Machine-learning estimates for known or invented materials (not first-principles results):

crystal	space group	system	method	remark	result
Sc2Pd2Cu	Pccm	-	ML-DFT-r2SCAN	-	fraction of incident sunlight absorbed by an opaque specimen 43 %
MnBa$_4$Sb$_3$O$_{12}$	#229	-	ML-r²SCAN+U	-	Poisson's ratio σ 0.25
PuSrCsBr$_6$	#163	-	ML-r²SCAN+U+rVV10 shifted to the HSE06 gap	-	absorption threshold for vertical transitions at α = 10 μm⁻¹ 6.1 eV
SnCdAg$_2$Se$_2$S$_2$	#42	-	ML-DFT-r2SCAN	-	phonon band centre 142 cm^-1
K$_2$Pt(H$_2$O$_2$)(CN)$_4$	#15	-	ML-r²SCAN shifted to the HSE06 gap	-	zero-frequency electronic birefringence Δn(0) 0.25
Sr2Bi2SeS2O2	Immm	-	ML-r²SCAN+rVV10 shifted to the HSE06 gap	-	zero-frequency electronic birefringence Δn(0) 0.9
Y3Co5O12	Ia-3d	at 300 K	ML-DFT-r2SCAN	-	coherence contribution to lattice thermal conductivity in percent 7
rubidium indium molybdate	#164	-	ML-DFT-r2SCAN	-	energy separation ΔE to the next valence band 0.01 eV
TiSi(110) (FeB structure)–Fe(110) interface	-	-	ML-r²SCAN+rVV10	this method failed a lab check	work of adhesion (lesser of the work of separation and twice the metal surface energy) 3.6 J m-2
Zn$_2$TiGe	#123	-	ML-DFT-r2SCAN	-	ratio of absorption cross-section to particle volume for a small sphere suspended in water at wavelengths of 700 to 1350 nm 6.3 μm²/μm³
SrCaHgSb2	Cmc21	-	ML-DFT-r2SCAN	-	r2SCAN gap without SOC 0.4 eV
PdCoZn$_2$	#123	-	ML-DFT-r2SCAN	-	lowest bulk plasmon energy 13 eV